# Estimates from a network trained on simulations (not simulated directly)

ML-r²SCAN+rVV10 gives IrBr3 (iridium(III) bromide) (space group C2/m) (temp. 300 K) a lattice thermal conductivity of 6.6 W/(m K).
ML-r²SCAN predicts that SrLiEuTaO5 (space group P4/nmm) (at 300 K) has a lattice thermal conductivity of 3.06 W/(m K).
ML-r²SCAN gives Mg3V2O8 (magnesium orthovanadate) (space group Cmce) (temp. 300 K) a lattice thermal conductivity of 9.8 W/(m K).
ML-r²SCAN+rVV10 predicts that Cu7Rb2Si8F48 (space group P21) (temp. 300 K) has a lattice thermal conductivity of 0.90 W/(m K).
ML-r²SCAN gives AlPOS3 (space group P1) (temp. 300 K) a lattice thermal conductivity of 6.8 W/(m K).
ML-r²SCAN+rVV10 predicts that Ba3Se4Cl2 (space group Pmm2) (temp. 300 K) has a lattice thermal conductivity of 0.96 W/(m K).
ML-r²SCAN gives YAu2S4O16 (space group C2/m) (temp. 300 K) a lattice thermal conductivity of 2.17 W/(m K).
ML-r²SCAN gives LaInGaBO4 (space group P63mc) (at 300 K) a lattice thermal conductivity of 2.47 W/(m K).
ML-r²SCAN gives InGa2ScO6 (space group C2/c) (at 300 K) a lattice thermal conductivity of 12.2 W/(m K).
ML-r²SCAN predicts that HgZnSe2 (space group Cm) (at 300 K) has a lattice thermal conductivity of 0.84 W/(m K).
ML-r²SCAN gives the radium calcium oxide RaCaO2 (space group Pnma) (temp. 300 K) a lattice thermal conductivity of 3.09 W/(m K).
ML-r²SCAN gives ZnTiScCO4F3 (space group Cm) (temp. 300 K) a lattice thermal conductivity of 2.25 W/(m K).
ML-r²SCAN+rVV10 gives InOBr (indium oxybromide) (space group Pmmn) (temp. 300 K) a lattice thermal conductivity of 5.1 W/(m K).
ML-r²SCAN+rVV10 predicts that the silver lanthanum selenide AgLa5Se8 (space group F-43m) (temp. 300 K) has a lattice thermal conductivity of 1.05 W/(m K).
ML-r²SCAN gives the strontium hafnium tungsten oxide SrHfWO6 (space group P-31c) (temp. 300 K) a lattice thermal conductivity of 3.54 W/(m K).
ML-r²SCAN predicts that RuNb2BaK2O10 (space group C2) (temp. 300 K) has a lattice thermal conductivity of 1.53 W/(m K).